These calculated values have been blurred a little, so none is exact.

Note on the magnesium–nitrogen complex (MgZn–NO) in monoclinic Ga1 In1 O4 Zn1 (P2/m, an ordered alloy): complex binding energy for n-type limit, EF = Ec (> 0 is attractive) with approximate DFT-HSE06 is 0.62 eV.
Estimated complex binding energy for Hᵢ⁻¹ + Hᵢ⁻¹ -> (Hᵢ-Hᵢ)⁻² (> 0 is attractive) for the hydrogen–hydrogen complex (Hᵢ–Hᵢ) in 4H-SiC (P6₃mc) (approximate DFT-r2SCAN): about -0.29 eV.
Density functional theory with approximate DFT-HSE06 puts the complex binding energy for N_S⁰ + V_S⁰ -> (N_S-V_S)⁰ (> 0 is attractive) for the nitrogen–vacancy complex (NS–VS) in 2H-WS₂ at about 0.7 eV.
Approximate DFT-HSE06 predicts the complex binding energy for C_O⁺⁴ + Zr_Al⁺¹ -> (C_O-Zr_Al)⁺⁵ (> 0 is attractive) for C on O's site next to Zr on Al's site in alpha-Al2O3 (R-3c) (remark: C_O–Zr_Al(+5) may not be converged; the host may rearrange around C_O–Zr_Al(+5); C_O(+4) may not be converged) to be about -1.5 eV.
Density functional theory with approximate DFT-HSE06 puts the complex binding energy for EF = Ev + Eg/2 (> 0 is attractive) for the gallium–phosphorus complex (GaCd–PTe) in Cd1 Te1 at about 0.01 eV.
Based on approximate DFT-HSE06, the complex binding energy for Ba_Hf⁻² + Hᵢ⁻¹ -> (Ba_Hf-Hᵢ)⁻³ (> 0 is attractive) for the barium–hydrogen complex (Ba_Hf–Hᵢ) in m-HfO₂ is estimated at about 0.7 eV.
The complex binding energy for Sc_Ga⁰ + Nᵢ⁺² -> (Sc_Ga-Nᵢ)⁺² (> 0 is attractive) for the scandium–nitrogen complex (Sc_Ga–Nᵢ) in Ga1 N1, according to approximate DFT-HSE06, is -0.21 eV.
